Machine-learning estimates, not calculations

1. α-Al2O3, extra Co atom between lattice sites in the first coordination shell of Lu at a site normally held by Al: estimated HSE06 (remark: shallow levels aren't counted) thermodynamic 0/-1 level above the valence band 7.01 eV
2. Hf1 O2 (space group Pca2$_{1}$), pair made of scandium on the hafnium site and vanadium at an interstitial site: ML-predicted HSE (remark: shallow levels aren't counted) (+3/+2) triple donor level above the valence band 0.28 eV